# Machine-learning estimates for possibly hypothetical materials

formula  symmetry  method  ratio of bulk modulus to shear modulus
Nb2ZnIn  P4/mmm  ML-r²SCAN  2.54
Hf2W2C3  C2/m  ML-r²SCAN  1.75
RbBa3Si4  Pmmn  ML-r²SCAN  1.72
TaMo7Ge16  Pm-3m  ML-r²SCAN  1.37
Nb3GeN  Cmcm  ML-r²SCAN  2.25
BiPSe2  P-6m2, #187  ML-r²SCAN  2.96
TaTi5Ni8Ag4Mo2  P4/mmm, #123  ML-r²SCAN  3.07
Nb14ZnSn  P4/mmm, #123  ML-r²SCAN  4.08
TiGeSbPt3  R-3m, #166  ML-r²SCAN  3.52
Ge4RuIrC2  P-6m2, #187  ML-r²SCAN  2.28
Ra2CaAu6O12  P212121, #19  ML-r²SCAN  2.56
CoSiO3  Pbca  ML-r²SCAN+U  1.90
Ca3ZnSb2  P4/mmm, #123  ML-r²SCAN  1.50
BaAgTe2As5Se7  C2/m, #12  ML-r²SCAN+rVV10  2.12
TiNbO4  C2/m, #12  ML-r²SCAN  3.20
Hf3Sc13Cu9Pt4Au3  R-3m, #166  ML-r²SCAN  2.76